These calculated values have been blurred a little, so none is exact

According to approximate DFT-HSE06, Ga on In's site next to interstitial F in bixbyite In2O3 (Ia-3) (remark: Ga_In–F_i can rearrange into a lower defect; F_i can rearrange into a lower defect) has a binding energy of the complex (> 0 is attractive) for Ga_In^× + F_i′ ⇌ (Ga_In-F_i)′ of -0.14 eV.
At the approximate DFT-HSE06 level, the F–Ca complex (F_O–Ca_Hf) in baddeleyite-type HfO2 shows a binding energy of the complex (> 0 is attractive) for E_F at midgap of 1.11 eV.